Formula, Symmetry, System, Functional, Remark, Result
amorphous 64.3SiO2·14.6Al2O3·18.7TiO2·2.3B2O3, -, -, ML-r2SCAN+rVV10, a learned potential made the glass, E-modulus 74 GPa
La3Ni2In4, C2/m, -, ML-r²SCAN, -, bulk resistivity at room temperature 101 μΩ cm
RbKSeO3, P-3m1, -, ML-r²SCAN, -, electronic part of the relative permittivity (εel) 2.55
In0.75Al0.25P/In0.1875Al0.3125Ga0.5As on InP(001), -, -, ML-HSE06+SOC, this method failed a lab check, valence-band offset (In0.75Al0.25P minus In0.1875Al0.3125Ga0.5As) -0.44 eV
amorphous Ge17Se50Si22As11, -, -, ML-r2SCAN+rVV10, a learned potential made the glass, dens. 3.89 g cm⁻³
TiGa6La, C2/m, -, ML-r²SCAN, -, shear elastic modulus 45.5 GPa
Sr2AlGeP, P21/m, Mg on Al's site, ML-r2SCAN+rVV10 with HSE06 band edges, further charges may be stable, (0/-) level relative to the valence band maximum 0.00 eV
Fe3Mo2O9, P21, at 300 K, ML-r2SCAN+U, -, lattice thermal conductivity κ_pure of isotopically pure material 2.94 W/(m K)
TlSn2AuO3, Fdd2, -, ML-r2SCAN+rVV10, -, electron band mass 0.42 m_0
ordered Mg0.5Cd0.5SnSbP, Amm2, -, ML-HSE06 with spin-orbit coupling, -, predicted energy gap 0.28 eV
Ca2MgAu2, C2/m, -, ML-r²SCAN, -, shear elastic modulus 17.8 GPa
Ca2AcV3O11, P21/c, -, ML-r²SCAN, -, electron band mass 10.6 m_0